Please note that all values here are machine-learned estimates of the indicated method's results, not actual calculations or measurements. Some random noise has been added.

For the lanthanum dicarbide/silicon(001) interface with Be at a site normally held by Si (remark: an idealized interface), the segregation energy per dopant atom at the ML-predicted r²SCAN level of theory is -2.2 eV.
Turning to the ScRh (relaxed from COD 2310892)/SiGe(110) interface with one Zr atom in an interstitial position (remark: an idealized interface), the ML-predicted r²SCAN segregation energy per dopant atom amounts to -1.9 eV.
Note on a single Zn interstitial at an interface site in the a-Hf2La2O7/silicon(001) stack (remark: an idealized interface; a learned potential made the glass): segregation energy with ML-predicted r²SCAN is -1.5 eV.
For the interface segregation energy of the B interstitial at the interface between vanadium disilicide and silicon(110) (remark: an idealized interface), ML-predicted r²SCAN yields about -3.30 eV.
ML-predicted r²SCAN interface segregation energy (lowest-energy interface site minus semiconductor bulk site) for a single Cr interstitial at the interface of germanium(001) with an overlayer of YGa (remark: an idealized interface): -2.15 eV.
The short answer is that the ML-predicted r²SCAN solute segregation energy (energy with the dopant at its preferred interface site less that with it in the semiconductor) for an extra Ti atom between lattice sites at the junction of palladium and silicon(111) (remark: an idealized interface) is about -1.7 eV.
Our ML-predicted r²SCAN estimate of the segregation energy per atom (most stable interface position minus a position inside the semiconductor) for N on the Ge sublattice at the boundary between germanium(001) and a film of PdCu (remark: an idealized interface) is about -1.4 eV.
